Rough figures, taken from calculations and perturbed at random

approximate HSE06 run on m-HfO2, complex of S in place of one O atom and an extra, interstitial O atom (remark: S_O–O_i(+2) has rearranged away from the named sites; S_O–O_i(0) has rearranged away from the named sites) finished: position of the +2/0 level above the VBM = 3.07 eV
approximate HSE06 run on α-Al2O3, single H interstitial as a nearest neighbour of substitutional Ga on the Al site finished: neutral complex dissociation energy = -0.21 eV